crystal & space group & method & incompressibility [GPa] \\
\hline
As4 Mo5 & I4/m, no. 87 & ML-DFT-r2SCAN & 164 \\
ordered Ge₀.₁₂₅Si₀.₈₇₅ & P4̄3m, no. 215 & ML-DFT-r2SCAN & 94 \\
Cl1 S1 W1 & F4̄3m, no. 216 & ML-r²SCAN+rVV10 & 80 \\
BaLa4O7 & C2/c & ML-DFT-r2SCAN & 88 \\